Machine-learning estimates, not calculations

ML-predicted r2SCAN gives Ni on the C site paired with a C vacancy, q = -2 in 4H-SiC a migration enthalpy of 3.93 eV.
ML-HSE06 predicts that Ta substituting Al and migrating via a Al vacancy [-1] in Al2O3 in R-3c (corundum) has a migration barrier of 2.73 eV.